Formula  Symmetry  Theory  r2SCAN-calculated gap including spin-orbit effects [eV]
Cs2NaLaF6  P-1  ML-r2SCAN + spin-orbit coupling  7.5
La5AgZr2O7S5  Pnma  ML-r2SCAN + spin-orbit coupling  2.4
GeNb2O7  P21/c, no. 14  ML-r2SCAN + spin-orbit coupling  3.2
LiGeBr3  P21/c, no. 14  ML-r2SCAN + spin-orbit coupling  3.2
C16H18Tl2N4O12V2  P-1, no. 2  ML-r2SCAN + spin-orbit coupling  2.4
CsRb3GePbSe6  P1, no. 1  ML-r2SCAN + spin-orbit coupling  1.5
HfGa2Br4I2  P4bm, no. 100  ML-r2SCAN + spin-orbit coupling  2.4
MgAl2Br8  C2/m  ML-r2SCAN + spin-orbit coupling  4.4
Cd5Tl2Na2PCl15  P21, no. 4  ML-r2SCAN + spin-orbit coupling  2.5
MgRb4I6  P4/mnc, no. 128  ML-r2SCAN + spin-orbit coupling  3.7
Zn2OS  Cmc21, no. 36  ML-r2SCAN + spin-orbit coupling  1.6
Nb2Mg4O9  P63/m, no. 176  ML-r2SCAN + spin-orbit coupling  4.4